Machine-learned estimates follow: all values approximate what the named method would give, and none is a calculation or measurement. Some random noise has been added.

Within the ML-r2SCAN meta-GGA approximation, the relaxed film-substrate work of separation for the interface between Ag (111) and LaGaO3 (010) (orthorhombic perovskite type) containing an amount of sulfur equivalent to 0.54 ML (remark: not checked against measurements) takes the value 0.7 J/m2.
According to ML-HSE06 hybrid DFT, the pair binding energy (positive means attraction) for neutral pair from neutral constituents for the O–Cd complex (OSe–CdW) in 2H-WSe2 (P63/mmc, #194) equals about 0.9 eV.
Our ML-r2SCAN+rVV10 estimate of the relaxed separation work for an overlayer of TiN (001) on Al2O3 (0001) (corundum structure) with a sheet density of 4.1e14 hydrogen atoms per cm² at the buried interface (remark: this method failed a lab check: a work of adhesion's change between two substrates) is 0.49 J/m2.
Method: ML-r2SCAN meta-GGA; property: relaxed work of adhesion; structure: ZrO2 (111) (baddeleyite structure) coated with Cd (0001), with aluminum at a coverage of 1/2 ML at the boundary (remark: not checked against measurements); value: about 1.1 J/m2.
Evaluating the binding energy (positive if they attract) (between neutral defects) for the Pt-F pair (Pt_{i}–F_{P}) in GaP with ML-HSE06 hybrid DFT gives 2.14 eV.
Next is a vacancy of Si next to Cr on Si's site in ZrSiO4 (I41/amd), where ML-HSE06 hybrid DFT puts the E_bind for neutral defects (positive if bound) at 2.8 eV.
System: the MgTe3V cluster in diamond cubic Si; functional: ML-HSE06 hybrid DFT; total binding energy (energy released on assembling the neutral cluster from isolated neutral defects): 10.5 eV.
The table lists the ML-HSE06 hybrid DFT binding energy (neutral pair from neutral constituents, isolated defects minus complex) for ruthenium in an interstitial position adjacent to tungsten in an interstitial position (Ru$_{\mathrm{i}}$–W$_{\mathrm{i}}$) in α-quartz GeO$_{2}$ as about 2.9 eV.
As for the Zr3Si2/Ge (110) interface with iron at an interstitial site (remark: an idealized interface), the segregation energy (energy change on moving the dopant from inside the semiconductor to its most stable interface site) with ML-r2SCAN meta-GGA comes out at about -2.97 eV.
ML-r2SCAN+rVV10 predicts the relaxed separation work for Ta2C (01-11) (anti-CdI2 type) coated with Nb (110), with carbon at a dose of 1.1e15 cm^-2 at the boundary (remark: this method has passed no lab check, and failed one on pairs that react) to be 3.8 J/m2.
For H_{N}-Mn_{i} in hexagonal boron nitride, we find the ML-HSE06 hybrid DFT pairing energy for neutral defects (energy cost of separating the pair) to be 4.5 eV.
